Learned estimates of DFT results for possibly hypothetical materials (not calculations):

Q: What does ML-r2SCAN, quasi-harmonic to first order give for Nb3AlB8 in #191?
A: The r²SCAN orientation-averaged coefficient of linear thermal expansion at 300 K is 7 ppm/°C.

Task: estimate the ML-r2SCAN on a learned potential's paths result for Ni migration by the interstitial mechanism in CoNi3 in Pm-3m (path: the easiest).
Answer: activation barrier for hopping 0.2 eV

Task: estimate the ML-r²SCAN result for a-Ti23.5Si5.2Ta3.9O67.3 (remark: a learned potential made the glass).
Answer: ΔE_form -2.8 eV/atom

Task: estimate the ML-r2SCAN+rVV10 result for a bilayer of SnTe2 (remark: this method failed a lab check).
Answer: separation energy per unit area 0.32 J/m^2

Q: What does ML-r2SCAN with HSE06 band edges give for Si vacancy in Na2Ge2SeSi3 in Amm2 (remark: further charges may be stable)?
A: The acceptor level (0/−1) above E_v is 0.6 eV.

Task: estimate the ML-HSE06 with spin–orbit coupling result for In0.125Ga0.875As0.6875P0.3125/Al0.8125Ga0.1875As on Ge(110) (remark: this method failed a lab check).
Answer: valence band offset of the first layer with respect to the second layer 0.4 eV

Task: estimate the ML-r²SCAN result for a (10-14)-oriented surface of Ti17HfMg36 in #166.
Answer: work function φ 3.6 eV

Task: estimate the ML-r²SCAN result for a neutral nitrogen monovacancy (V_N) in NiNb4N5 in #115 (N-rich regime).
Answer: E_form 1.1 eV

Q: What does ML-r²SCAN give for amorphous Cu41Mg17B17Co25 (remark: a learned potential made the glass)?
A: The dens. is 6.7 g/cm3.

Task: estimate the ML-r2SCAN+rVV10 result for a neutral Zn vacancy in Zn5Te4Se in P3m1 (Zn-rich).
Answer: E_form 2.1 eV

Q: What does ML-r2SCAN with HSE06 band edges give for germanium-site vanadium in Li2CaGeO4 in #121 (growth conditions most conducive to defect formation) (remark: further charges may be stable)?
A: The defect formation energy E^f for a mid-gap Fermi level is -0.2 eV.

Q: What does ML-r2SCAN+rVV10 with HSE06 band edges give for an Yb(100)/Se(10-10) stack (remark: this method failed a lab check)?
A: The n-SBH is 1.0 eV.

Q: What does ML-HSE06 with spin–orbit coupling give for the junction between Hg0.5Zn0.5S and Al0.25Ga0.75As0.5P0.5 (substrate: AlAs0.0625P0.9375(001)) (remark: this method failed a lab check)?
A: The valence band offset of the first layer with respect to the second layer is -0.7 eV.

Task: estimate the ML-r2SCAN with HSE06 band edges result for a film of ZrNi2Si2 on β-Ga2O3(-201) (remark: this method failed a lab check).
Answer: n-SBH -0.2 eV

Q: What does ML-RPBE give for a (001)-oriented surface of NdRu2Ge2 in #139?
A: The DFT (RPBE) adsorption energy for Cl* is -2.0 eV.

Q: What does an ML model of a learned potential give for amorphous germanium-silicon-sulfur (28 at.% Ge, 25 at.% Si and 47 at.% S)?
A: The dens. is 2.5 g/cm3.

Task: estimate the ML-r²SCAN result for RbK2RhH6 in #147.
Answer: modulus of rigidity 11 GPa

Q: What does ML-HSE06 give for a (001)-oriented surface of Ca4SbAsO in #107 (from the bulk band edges)?
A: The VBM depth below vacuum is 4.0 eV.

Q: What does ML-r2SCAN+rVV10 with HSE06 band edges give for ML PdSe2 on a Rh(110) electrode (remark: this method failed a lab check)?
A: The n-SBH is 1.0 eV.

Q: What does ML-r2SCAN+rVV10 with HSE06 band edges give for Ni(111)/ZnO(10−10) (wurtzite structure)?
A: The n-SBH is 0.3 eV.

Q: What does ML-r²SCAN give for the (110) surface of Ca4Ga2Sb4O17 in P42nm?
A: The VBM depth below vacuum is 6.3 eV.

Task: estimate the ML-r2SCAN+U result for a (121)-oriented surface of Li3InO3 in #62.
Answer: VBM depth below vacuum 5.1 eV

Q: What does ML-r²SCAN give for amorphous Al82Si14Hf4 oxide (remark: a learned potential made the glass)?
A: The static dielectric constant is 8.

Task: estimate the ML-r²SCAN result for a neutral Mn vacancy in MnIr2 in I41/amd (Mn-rich).
Answer: E_form 2.8 eV